ML-r²SCAN+rVV10 predicts that amorphous GeAsTe (atomic ratio Ge:As:Te = 36:45:19) (remark: a learned potential made the glass) has an energy of formation of 0.1 eV per atom.

ML-r²SCAN+rVV10 predicts that amorphous SiC1.733N0.6 (2.224 g/cm3) (remark: a learned potential made the glass) has an energy of formation of 0.1 eV per atom.

ML-r²SCAN+rVV10 gives amorphous Si–Ba–Y–O–N (27.2 at.% Si, 8.4 at.% Ba, 4.4 at.% Y, 40.8 at.% O and 19.2 at.% N) (remark: a learned potential made the glass) an energy of formation of -2.5 eV per atom.

ML-r²SCAN+rVV10 gives amorphous Sc19As12Nb69 (remark: a learned potential made the glass) an energy of formation of -0.1 eV per atom.

ML-r²SCAN+rVV10 predicts that amorphous La22.8Al17.2O60 (remark: a learned potential made the glass) has an energy of formation of -3.5 eV per atom.

ML-r²SCAN gives amorphous Mo45B46Al9 (remark: a learned potential made the glass) an energy of formation of -0.1 eV per atom.

ML-r²SCAN+rVV10 predicts that amorphous Zn35B31Ga20Ge14 oxide (remark: a learned potential made the glass) has an energy of formation of -2.0 eV per atom.

ML-r²SCAN+rVV10 predicts that amorphous Hf–Sc–Si–O–N (35.5 at.% Hf, 2.4 at.% Sc, 2.4 at.% Si, 20.3 at.% O and 39.4 at.% N) (remark: a learned potential made the glass) has an energy of formation of -2.4 eV per atom.

ML-r²SCAN+rVV10 gives amorphous Zn24.2Ge11.9Ga6.4O57.5 (remark: a learned potential made the glass) an energy of formation of -1.7 eV per atom.

ML-r²SCAN predicts that amorphous FeWB (atomic ratio Fe:W:B = 78:19:3) (remark: a learned potential made the glass) has an energy of formation of 0.3 eV per atom.

ML-r²SCAN+rVV10 predicts that amorphous Hf62Al20Y18 oxide (remark: a learned potential made the glass) has an energy of formation of -3.7 eV per atom.

ML-r²SCAN+rVV10 gives amorphous MgSbTe (atomic ratio Mg:Sb:Te = 10:57:33) (remark: a learned potential made the glass) an energy of formation of -0.1 eV per atom.

ML-r²SCAN+rVV10 gives amorphous Zr37Mo35Bi28 oxide (remark: a learned potential made the glass) an energy of formation of -2.6 eV per atom.

ML-r²SCAN+rVV10 gives amorphous Ta21.7Si5.9Ti2.1O70.3 (remark: a learned potential made the glass) an energy of formation of -3.0 eV per atom.

ML-r²SCAN+rVV10 predicts that amorphous Zn28Ta12.6O59.4 (remark: a learned potential made the glass) has an energy of formation of -2.2 eV per atom.

ML-r²SCAN+rVV10 gives amorphous Si–B–Ba–O–N (22.9 at.% Si, 11.4 at.% B, 6.5 at.% Ba, 38.4 at.% O and 20.7 at.% N) (remark: a learned potential made the glass) an energy of formation of -2.2 eV per atom.

ML-r²SCAN predicts that amorphous TiNiHf (atomic ratio Ti:Ni:Hf = 61:23:16) (remark: a learned potential made the glass) has an energy of formation of -0.1 eV per atom.

ML-r²SCAN+rVV10 predicts that amorphous SiCN:H (40 at.% Si, 23 at.% C, 15 at.% N and 22 at.% H, 2.176 g/cm3) (remark: a learned potential made the glass) has an energy of formation of -0.2 eV per atom.

ML-r²SCAN+rVV10 gives amorphous Si15.5Sc10.7B10.7O63.1 (remark: a learned potential made the glass) an energy of formation of -3.1 eV per atom.

ML-r²SCAN+rVV10 predicts that amorphous GeSiS (atomic ratio Ge:Si:S = 37:41:22) (remark: a learned potential made the glass) has an energy of formation of 0.0 eV per atom.

ML-r²SCAN+rVV10 predicts that amorphous Si12.5Zn10.4Sn10W2.9O64.2 (remark: a learned potential made the glass) has an energy of formation of -2.2 eV per atom.

ML-r²SCAN+rVV10 gives amorphous Te22.2Sr16.7O61.1 (remark: a learned potential made the glass) an energy of formation of -1.9 eV per atom.

ML-r²SCAN+rVV10 predicts that amorphous Si64Ca36 oxynitride with 40% N (remark: a learned potential made the glass) has an energy of formation of -2.4 eV per atom.

ML-r²SCAN+rVV10 predicts that amorphous In–Al–B–O–N (35.3 at.% In, 2.9 at.% Al, 2.9 at.% B, 53.6 at.% O and 5.3 at.% N) (remark: a learned potential made the glass) has an energy of formation of -1.8 eV per atom.